Estimated by a model fitted to DFT

Task: estimate the ML-estimated HSE06 result for S_i^+2 in ZrSiO4 (zircon-type).
Answer: migration barrier 1.42 eV

Q: What does estimated HSE06 give for the C_Si-Cr_i complex in quartz (SiO2) (P3221)?
A: The binding energy (positive if they attract) (C_Si(0) + Cr_i(0) → C_Si–Cr_i(0)) is 1.5 eV.

Q: What does ML-estimated r2SCAN give for N migration by the interstitial mechanism in CdTe (F-43m) (zinc-blende, charge -1)?
A: The migration barrier is 1.04 eV.

Q: What does ML-estimated HSE06 give for a Nb_La substitution next to strontium at a lanthanum site in rhombohedral LaAlO3 (R-3c)?
A: The complex binding energy, Nb_La(+2) + Sr_La(-1) → Nb_La–Sr_La(+1) is 0.38 eV.

Task: estimate the ML-predicted HSE06 result for the Mg_Ge substitutional defect directly beside Sb occupying one Si site in zinc-blende SiGe (F-43m) (an ordered alloy).
Answer: energy lowering upon pairing, Mg_Ge(0) + Sb_Si(+1) → Mg_Ge–Sb_Si(+1) 0.74 eV

Task: estimate the ML-HSE06 result for Fe replacing a Si atom next to Ge in place of one Si atom in beta-Si3N4.
Answer: E_B (neutral) 0.04 eV

Task: estimate the ML-predicted HSE06 result for the nearest-neighbour configuration of the Li-on-Al substitution and Ga occupying one Al site in α-Al2O3 (R-3c).
Answer: binding energy (positive if they attract) (Fermi level at the valence band's top) -0.2 eV

Task: estimate the surrogate HSE06 result for an Y_Ga substitution beside Ga on the As site in zinc-blende GaAs.
Answer: charge-neutral pair binding energy 0.33 eV